Estimates, from a fitted model

compound | ML-estimated lattice parameter a [Å]
P6/mmm Ti(MnSn)₆ 5.57
Fm-3m GdS₀.₉₀₉Se₀.₁₀₁O₀.₀₁₅ 6.6
R3 Cs₂Ba₂Ge₃O₉ 9.6
P-421m Ba2CuGe2S6O 10.1
R-3c Rb₃Tb₂Cl₉ 9.5
P6mm CaEu6Si3B6H2O26 9.8
R-3 CrC₂S₂(OH)₆ 8.5
I-42d SrV₂Cu₂O₈ 8.4
Fd-3m TeFe₂ 4.86
R-3m Gd₃V₃Zn₂O₁₄ 7.7
Fm-3m Zr₃Pd₂ 6.03
P63 Tb3InNiSe7 10.0
I4/mmm BaTbCoO4 4.06
I4/mmm BaFe₂As₀.₆₆P₁.₃₄ 3.92
I4132 Tb3SCl3 9.4
Fm-3m Fe₂VSb 5.85